# Machine-learning estimates for real and hypothetical materials (not first-principles results)

With ML-DFT (r2SCAN), we obtain for a-Si-Al-Mg-La-O-N (cation ratio Si:Al:Mg:La = 64:18:11:7, N/(N+O) = 0.19) (remark: a learned potential made the glass) a static relative permittivity εr of 8.
Calculations on aluminum chromium selenide (Al8Cr7Se20) (space group Fmm2) with ML-r2SCANh yield a formation enthalpy of -0.9 eV per atom.